Calculated results with some random noise added

Q: What does approximate HSE06 give for a complex of indium at a hafnium site and a hydrogen atom at an interstitial site in monoclinic HfO2?
A: The +1/0 charge-state transition energy above the VBM is -0.06 eV.

Q: What does approximate HSE06 give for a vacancy on the Si sublattice in the first coordination shell of P occupying one Si site in 4H-SiC in P63mc (remark: P_Si–v_Si can rearrange into a lower defect)?
A: The thermodynamic charge transition level (0/-1) from the valence band is 1.38 eV.